These calculated values have been blurred a little, so none is exact

compound, space group, system, method, remark, result
ZrSiO4, I41/amd, vacancy left by a missing O atom next to P substituting for Si, approximate HSE06, -, thermodynamic charge transition level (+3/+1) from the valence band 2.08 eV
α-Al2O3, R-3c, nearest-neighbour pair of the C-on-O substitution and C substituting for Al, approximate HSE06, a level of C_Al–C_O may be missing, (-1/-3) level measured from the valence band maximum 5.92 eV